Approximate values from a learned model for materials that may not exist (not simulated directly)

* barium oxide (001) (rock salt type) with a lanthanum(111) overlayer: ML-r2SCAN+rVV10 (remark: this method failed a lab check) interfacial cleavage energy 1.00 J m⁻²